Machine-learning estimates, not calculations

* GaSb, interstitial Co [+3], zinc-blende: surrogate HSE06 kinetic barrier to long-range diffusion 0.79 eV
* Al2O3 in R-3c, W_int with charge +6, corundum: ML-r2SCAN migration enthalpy 4.76 eV